Neural-network predictions for materials that may not exist (not calculations).

At the ML-HSE06 level, neodymium chromite in Pnma shows a birefringence of 0.03.
At the ML-r²SCAN+rVV10 level, AgFeGe in R3m shows an elastic constant (C33) of 167 GPa.